Machine-learning estimates, not calculations

| Compound | Method | Remark | Result |
|---|---|---|---|
| F-43m SiGe(110) on Pnnm OsSb2(110) | ML-estimated r²SCAN+rVV10 | - | work per unit area to separate the interface into two free surfaces 1.6 J/m^2 |
| 3C-Ag(110)/hexagonal Ru7B3(11-20) junction | ML-estimated r²SCAN+rVV10 | - | work per unit area to separate the interface into two free surfaces 2.8 J/m^2 |
| Pmmn Cu3Ge(001) on I41/amd Mo2N(100) | ML-estimated r²SCAN+rVV10 | - | work per unit area to separate the interface into two free surfaces 2.8 J/m^2 |
| D03 LaMg3(110)/orthorhombic silicon disulfide (010) junction | ML-estimated r²SCAN+rVV10 | this method failed a lab check: work of separation | work per unit area to separate the interface into two free surfaces 0.3 J/m^2 |
| B1 neodymium monosulfide (100)/palmierite-type Ba3P2O8(0001) junction | ML-estimated r²SCAN+rVV10 | this method failed a lab check: work of separation | work per unit area to separate the interface into two free surfaces 0.5 J/m^2 |
| rhombohedral Ba3W2O9(11-20)/orthorhombic ruthenium diarsenide (010) junction | ML-estimated r²SCAN+rVV10 | - | work per unit area to separate the interface into two free surfaces 0.4 J/m^2 |
| W(110) on Zr-ended CaZrO3(010) (orthorhombic perovskite structure) | ML-estimated r²SCAN+rVV10 | this method failed a lab check: a work of adhesion's change between two substrates | reversible work per unit area to separate the interface into two free surfaces 2 J/m^2 |
| trigonal Ag2BaS2(0001)/orthorhombic molybdenum trioxide (100) junction | ML-estimated r²SCAN+rVV10 | - | work per unit area to separate the interface into two free surfaces 0.4 J/m^2 |
| I-42d CuBS2(103) on Fdd2 PdF4(100) | ML-estimated r²SCAN+rVV10 | - | work per unit area to separate the interface into two free surfaces 1.4 J/m^2 |
| cubic ruthenium aluminide (110)/tetragonal Mo3B2(100) junction | ML-estimated r²SCAN+rVV10 | - | work per unit area to separate the interface into two free surfaces 4.7 J/m^2 |
| tetragonal molybdenum dioxide (100)/cubic sodium sulfide (110) junction | ML-estimated r²SCAN+rVV10 | this method failed a lab check: work of separation | work per unit area to separate the interface into two free surfaces 0.6 J/m^2 |
| AgMg(110) on TiC(110) (rock salt structure) | ML-estimated r²SCAN+rVV10 | this method has passed no lab check, and failed one on pairs that react | reversible work per unit area to separate the interface into two free surfaces 2.7 J/m^2 |